crystal & functional & remark & result \\
\hline
glassy Si$_{31.3}$Zn$_{3.1}$O$_{65.6}$ & ML-r²SCAN+rVV10 & a learned potential made the glass & dens. 2.37 g/cm3 \\
amorphous Sb56Al31Y13 oxynitride with 6% N & ML-DFT (r2SCAN) & a learned potential made the glass & formation energy E$_f$ -2.29 eV/atom \\